crystal; space group; case; functional; remark; result
Sr0.5Pb0.5SnO3/CaSnO3 on CaZrO3(001); -; -; an ML model of a dielectric-dependent hybrid with spin–orbit coupling; this method failed a lab check; conduction band offset Ec(second layer) − Ec(first layer) 0.2 eV
Ca2(PO4)Cl; Pbcm; (010) surface; ML-r2SCAN; -; valence band maximum below the vacuum level 6.9 eV
Ba3Cd on amorphous Al2O3; -; -; ML-r2SCAN; "a learned potential made the glass; this method failed a lab check"; gate electrode EWF 3.3 eV
amorphous 66.2HfO2·25Y2O3·8.8TiO2; -; -; ML-r2SCAN+rVV10; a learned potential made the glass; material density 7.5 g/cm³
Ba3Sn2; P43212; As on Sn's site; ML-DD-RSH-CAM; further charges may be stable; (0/+1) level relative to the valence band maximum 0.6 eV
film of tetragonal Hf2Si(001) on rhombohedral Bi2Te3(0001); -; -; ML-r2SCAN+rVV10; this method failed a lab check; W_sep 2.3 J/m2
solid solution of tin in copper at a temperature of 400 K; -; -; ML-r2SCAN; -; ΔG_seg at grain boundaries -0.6 eV
CaGeAs; P4/nmm; -; ML-r2SCAN; -; formation enthalpy -0.8 eV per atom
interface between Al(001) and PtSi(111); -; -; ML-r2SCAN+rVV10; this method failed a lab check; W_sep 2.4 J/m2
rhombohedral RbHoO2(0001)/cubic CdTe(111)A stack, coincidence cell 2; -; -; ML-r2SCAN+rVV10 with HSE06 band edges; 4f levels left out; valence band offset Ev(film) − Ev(substrate) 0.9 eV
AlO4Cl(0 0 1) surface; I-4; -; ML-r2SCAN; -; valence band maximum below the vacuum level 8.3 eV
tetragonal Ba2ZnN2(001)/rhombohedral KHoS2(10-14) stack; -; -; ML-r2SCAN+rVV10 with HSE06 band edges; 4f levels left out; valence band offset Ev(film) − Ev(substrate) 0.9 eV
Sr3O2Cl; C2/m; -; ML-r2SCAN; -; formation enthalpy -2.7 eV per atom
Rh2PdCuO6; Cmmm; neutral v_O defect, O-rich; ML-r2SCAN; -; formation energy E_f 2.6 eV
cubic SrO(100)/C-type Ho2O3(110) stack; -; -; ML-r2SCAN+rVV10 with HSE06 band edges; 4f levels left out; valence band offset Ev(film) − Ev(substrate) 0.4 eV
Zn3Be3Te8P2; P21; -; ML-r2SCAN; -; isotropic average of the lattice thermal conductivity tensor at room temperature without isotopic disorder (phonon Boltzmann equation, r2SCAN meta-GGA) 7 W/(m K)
AlP0.5625Sb0.4375/AlAs0.125P0.875 on GaAs(001); -; -; ML-HSE06 with spin–orbit coupling; this method failed a lab check; conduction band offset Ec(second layer) − Ec(first layer) -0.3 eV
V3Si on InAs(110); -; -; ML-r2SCAN; -; interface energy 1.0 J/m2
NpScSr2O6(1 0 -1) surface; P21/c; from the bulk band edges; ML-r2SCAN+U; -; valence band maximum below the vacuum level 4.9 eV
Sc6Os7Sn8Ge8; Fm-3m; (110) surface; ML-r2SCAN; -; surface energy 1.2 J/m2
TaRuO5(1 1 1) surface; P4/nmm; -; ML-r2SCAN; -; surface energy 0.9 J/m2
K2BaPaTe4; P3m1; -; ML-r2SCAN+rVV10; without LO-TO splitting; highest optical phonon frequency at Γ 155 cm⁻¹
interface between Pt(111) and YOF(0001); -; -; ML-r2SCAN+rVV10 with HSE06 band edges; -; electron barrier height 4.3 eV
FeCoSr3O5; P-1; -; ML-r2SCAN+U; without LO-TO splitting; highest optical phonon frequency at Γ 644 cm⁻¹